Read every value below as a machine-learned estimate of what the stated method would give, not as a calculation or measurement. Some random noise has been added.

For the first-neighbour pair formed by the N_S substitutional defect and Bi at a site normally held by S in monolayer WS2 (remark: all defects neutral), the ML-predicted HSE06 defect-defect binding energy is 1.5 eV.
The neutral complex binding energy obtained with ML-predicted HSE06 for As on the Ti sublattice and a single B interstitial side by side in anatase TiO2 is 1.4 eV.
The ML-predicted HSE06 number for the neutral complex binding energy of interstitial Nb as a nearest neighbour of the Cu_Al substitutional defect in α-Al2O3 is about 7.75 eV.
ML-predicted HSE06 puts the neutral-state binding energy for wurtzite AlN containing the O_N substitutional defect and the Au-on-Al substitution as nearest neighbours at 4.87 eV.
The ML-predicted HSE06 number for the neutral binding energy (referenced to the two isolated neutral defects, positive if pairing is favoured) of an interstitial Cl atom and Zr at an interstitial site on neighbouring sites in fluorite CeO2 is about 3.0 eV.
Next is Sb occupying one O site with the Ag_Al substitutional defect as its nearest neighbour in LaAlO3, where ML-predicted HSE06 puts the pairing energy (isolated neutral defects minus neutral pair, positive if bound) at 3.0 eV.
For zinc-blende ZnSe containing a single Al interstitial and Ag at an interstitial site as nearest neighbours, we find the ML-predicted HSE06 defect-pair binding energy (all species neutral, positive for attraction) to be about 0.2 eV.
The table lists the ML-predicted HSE06 pairing energy (isolated neutral defects minus neutral pair, positive if bound) for the W interstitial immediately neighbouring the Be-on-C substitution in C as about 8.0 eV.
